formula & symmetry & case & theory & remark & result \\
\hline
F-43m BN(100) on R-3m GeSb2Te4(0001) & - & - & ML-r2SCAN+rVV10 & this method failed a lab check & work of separation 0.4 J/m² \\
Br6 Ce1 Na1 Tl1 & P-31c & - & ML-r2SCAN+rVV10 & - & hole mass 1.3 m_e \\
Be3Ti on amorphous HfO2 with 7 O/nm² between them & - & - & ML-DFT-r2SCAN & a learned potential made the glass; this method failed a lab check & effective work function 3.7 eV \\
C16H16CdO10N & C2 & - & ML-r2SCAN+rVV10 & - & hole mass 14 m_e \\
amorphous P55Cu45 oxynitride with 54% N & - & - & ML-r2SCAN with HSE06's shift & a learned potential made the glass; this method failed a lab check & predicted Tauc gap 3.8 eV \\
rhombohedral RbDyS2 (10-14) grown on tetragonal HgCdTe2 (100) [zincblende (110)] & - & - & ML-r2SCAN+rVV10 with HSE06 band edges & 4f levels left out & valence offset (film less substrate) -1.0 eV \\
Ti5VIr6 & Immm & (011) surface & ML-DFT-r2SCAN & - & surface energy 2.6 J/m² \\
Ca3Ga3Ge2SbO14 & P321 & (10-10) surface & ML-DFT-PBEsol & - & ionization potential 6.8 eV \\
monoclinic CuAl (001) deposited on rhombohedral RbYS2 (10-14) & - & - & ML-r2SCAN+rVV10 & this method failed a lab check & work of separation 1.0 J/m² \\
rhombohedral GaBO3 (10-11) grown on chalcopyrite-type CuPN2 (101) & - & - & ML-r2SCAN+rVV10 with HSE06 band edges & - & valence offset (film less substrate) -2.6 eV \\
MoLa4 & P-3m1 & (01-13) surface & ML-r2SCAN+rVV10 & - & surface energy 0.8 J/m² \\
a-Sn0.41In0.31Ge0.28O1.845 & - & - & ML-r2SCAN+rVV10 & a learned potential made the glass & Young's modulus 106 GPa \\